ML-DFT-r2SCAN gives Ag3Ga3S14Sn3Tl2 (P-1) an electronic part of the relative permittivity at the r²SCAN level of 6.3.

ML-r2SCAN+rVV10 gives iridium(110)/single-layer indium monoselenide an unrelaxed W_sep of 2.1 J m-2.

ML-DFT-HSE06 gives the chalcopyrite BeP2Si (001) surface (from the bulk band edges) a VBM depth below vacuum of 6.2 eV.

ML-r2SCAN+U gives the F6NiPd (0001) surface (R-3) (from the bulk band edges) a VBM depth below vacuum of 10.4 eV.

ML-r2SCAN+rVV10 with HSE06 band edges predicts that the yttrium disilicate (110) (thortveitite type)/gold(111) interface has an electron Schottky barrier of 3.4 eV.

ML-r2SCAN+rVV10 predicts that Cu4HgSe7Sn (I-4) has a modulus of rigidity (G) of 15 GPa.

ML-DFT-r2SCAN gives Ni3Y2Zn (C2) a plasma frequency ωp of 3.1 eV.

ML-r2SCAN+rVV10 with HSE06 band edges predicts that B2 YAg(111) on c-BN(110) (remark: this method failed a lab check) has an electron Schottky barrier of 2.5 eV.

ML-r2SCAN+rVV10 predicts that I-4 ZnAl2Se4(001) on Fd-3m Ge(100) (remark: this method failed a lab check) has a work of separation (WoS) of 0.9 J m-2.

ML-DFT-r2SCAN predicts that the O12Pr7V (110) surface (C2/c) has a surface formation energy of 1.0 J m-2.

ML-r2SCAN+rVV10 with HSE06 band edges predicts that monolayer Bi2Te3 on Pt(111) (remark: this method failed a lab check) has an electron Schottky barrier of -0.5 eV.

ML-HSE06 + spin-orbit coupling gives the SiGe (Ge fraction 0.96875)/Hg0.1875Zn0.8125S0.375Se0.625 heterojunction, strained to GaP (001) (remark: this method failed a lab check) an Ec(second layer) - Ec(first layer) of -0.2 eV.

ML-DFT-r2SCAN predicts that amorphous W9Si (remark: a learned potential made the glass; the modulus is about 15% above a fully relaxed glass's) has an elastic modulus (E) of 231 GPa.

ML-r2SCAN+rVV10 gives the interchange of one P atom and one Sb atom in ordered GaSb0.25P0.75 (P-43m) (charge: 0) an energy cost of swapping two nearby atoms of -0.3 eV.

ML-r2SCAN+U predicts that Br4F2K2Mo (Fmmm) has a hole effective mass of 3.0 m_e.

ML-DFT-r2SCAN predicts that the Fe11SiY (001) surface (C2/m) has an electron work function of 3.9 eV.